Machine-learning estimates, not calculations

ML-predicted r2SCAN+rVV10 gives a Mo3Al2C(110) [P4132]/GaAs(110) [F-43m] junction (remark: this method failed a lab check: work of separation) a work of separation per unit area of 2 J/m².
ML-predicted r2SCAN+rVV10 predicts that Al(111) on Ca-ended CaSnO3(010) (remark: this method failed a lab check: a work of adhesion's change between two substrates) has an interface separation energy of 1.3 J/m².